NiBi2 in contact with SiGe (001) by ML-r2SCAN with HSE06 band edges (remark: this method failed a lab check) -> Ec − EF at the interface 0.75 eV
Rh2P on AlGaN2(000-1) by ML-r2SCAN with HSE06 band edges (remark: this method failed a lab check) -> Ec − EF at the interface 2.27 eV
YPt3 on H-terminated diamond(001) by ML-r2SCAN with HSE06 band edges (remark: this method failed a lab check) -> Ec − EF at the interface 4.25 eV
Nb3In in contact with Si (110) by ML-r2SCAN with HSE06 band edges (remark: this method failed a lab check) -> Ec − EF at the interface 0.34 eV